Surrogate-model predictions

[surrogate HSE] 4H-SiC, F-for-Si substitution next to a Sc-for-Si substitution: binding energy Eb for F_Si²⁺ + Sc_Si⁰ -> (F_Si–Sc_Si)²⁺ (positive if bound) = 1.77 eV
[ML-estimated HSE] monoclinic HfO₂ (P2₁/c), Ta-for-Hf substitution next to a Ti-for-Hf substitution: binding energy Eb for Ta_Hf⁺ + Ti_Hf⁺ -> (Ta_Hf–Ti_Hf)²⁺ (positive if bound) = -0.12 eV